# Neural-network predictions for possibly hypothetical materials (not calculations)

ML-r2SCAN run on LaAlGaSn2BO8 in P2_12_12_1, orthorhombic, for T = 300 K finished: frequency below which heat is carried (50%) = 39.1 cm-1